Surrogate-model predictions

{"compound": "La2Hf2O7(110) [Fd-3m] on top of LaCrO3(001) [Pnma]", "method": "estimated r²SCAN+rVV10", "separation work [J/m^2]": 1.16}
{"compound": "BaZrO3(100) [Pm-3m] on top of Sc2O2S(0001) [P63/mmc]", "method": "estimated r²SCAN+rVV10", "separation work [J/m^2]": 1.36}
{"compound": "NaBr(110) [Fm-3m] on top of SrS(100) [Fm-3m]", "method": "estimated r²SCAN+rVV10", "separation work [J/m^2]": 0.4}
{"compound": "Pbcn Mo2C(101) on C2/m ZnV2O6(10-1)", "method": "estimated r²SCAN+rVV10", "remark": "this method failed a lab check: work of separation", "separation work [J/m^2]": 2.1}
{"compound": "HfZrO4(001) [P-1] [baddeleyite (001)] on top of Cs2PtCl6(100) [Fm-3m]", "method": "estimated r²SCAN+rVV10", "separation work [J/m^2]": 0.29}
{"compound": "Bi(0001) on a SnO2-ended BaSnO3(001) (cubic perovskite structure) substrate", "method": "estimated r²SCAN+rVV10", "remark": "this method failed a lab check: a work of adhesion's change between two substrates", "ideal work of separation (W_sep) [J/m^2]": 0.7}
{"compound": "Mg(0001) [P63/mmc] on top of Cu2CdSiTe4(001) [I-42m]", "method": "estimated r²SCAN+rVV10", "remark": "this method failed a lab check: work of separation", "separation work [J/m^2]": 0.67}
{"compound": "WN(10-10) [P-6m2] on top of Ag2BaSnSe4(010) [I222]", "method": "estimated r²SCAN+rVV10", "remark": "this method failed a lab check: work of separation", "separation work [J/m^2]": 0.4}
{"compound": "Ni(111) [Fm-3m] on top of HfSe2(0001) [P-3m1]", "method": "estimated r²SCAN+rVV10", "remark": "this method failed a lab check: work of separation", "separation work [J/m^2]": 1.18}
{"compound": "P4/mmm TiAl(110) on P6/mmm TaB2(10-11)", "method": "estimated r²SCAN+rVV10", "separation work [J/m^2]": 3.44}
{"compound": "Fm-3m Pt(110) on I-42d MgGeP2(100)", "method": "estimated r²SCAN+rVV10", "remark": "this method failed a lab check: work of separation", "separation work [J/m^2]": 3.47}
{"compound": "ZrB2(10-11) [P6/mmm] on top of Tm(0001) [P63/mmc]", "method": "estimated r²SCAN+rVV10", "separation work [J/m^2]": 3.34}
{"compound": "YGe(001) [Cmcm] on top of TiSi(110) [Pnma]", "method": "estimated r²SCAN+rVV10", "separation work [J/m^2]": 2.02}
{"compound": "Fm-3m Au(111) on Fm-3m Co2FeSi(111)", "method": "estimated r²SCAN+rVV10", "separation work [J/m^2]": 3.29}
{"compound": "HfSi2(001) [Cmcm] on top of BiOF(001) [P4/nmm]", "method": "estimated r²SCAN+rVV10", "remark": "this method failed a lab check: work of separation", "separation work [J/m^2]": 1.02}
{"compound": "Ir(111) on PbF2(110) (fluorite structure)", "method": "estimated r²SCAN+rVV10", "remark": "this method failed a lab check: a work of adhesion's change between two substrates", "ideal work of separation (W_sep) [J/m^2]": 0.67}
{"compound": "NbSe2(0001) [P63/mmc] on top of Nb3Te(110) [Pm-3n]", "method": "estimated r²SCAN+rVV10", "separation work [J/m^2]": 2.45}
{"compound": "Fm-3m MgO(100) on P-3m1 ThCu2P2(0001)", "method": "estimated r²SCAN+rVV10", "separation work [J/m^2]": 0.64}
{"compound": "Pb(111) on an YAlO3(001) (orthorhombic perovskite structure) substrate", "method": "estimated r²SCAN+rVV10", "remark": "this method failed a lab check: a work of adhesion's change between two substrates", "ideal work of separation (W_sep) [J/m^2]": 0.53}
{"compound": "P63/mmc Li3P(0001) on R-3 CrBr3(0001)", "method": "estimated r²SCAN+rVV10", "separation work [J/m^2]": 0.37}
{"compound": "SnS2(0001) [P-3m1] on top of RbTbSe2(0001) [R-3m]", "method": "estimated r²SCAN+rVV10", "separation work [J/m^2]": 0.34}
{"compound": "In(001) [I4/mmm] on top of Ti3O(10-10) [P-31c]", "method": "estimated r²SCAN+rVV10", "separation work [J/m^2]": 2.55}
{"compound": "Zr(10-11) [P63/mmc] on top of HfB2(0001) [P6/mmm]", "method": "estimated r²SCAN+rVV10", "separation work [J/m^2]": 6.63}
{"compound": "V8N(100) [P42/mnm] on top of BeTe(100) [F-43m]", "method": "estimated r²SCAN+rVV10", "remark": "this method failed a lab check: work of separation", "separation work [J/m^2]": 2.62}